Estimates, from a fitted model

ML-estimated melting temperature T_m [kelvins]
Cr2TlP5: 1229
LiCd: 794
YH5: 792
KTe2: 753
Si2S3: 936
I3OAs: 438
CaSbH7: 527
CsDyAl3AsF18: 849